Nb2NiO4Se2 in Amm2 by ML-r2SCAN+rVV10 → estimated band gap 0.00 eV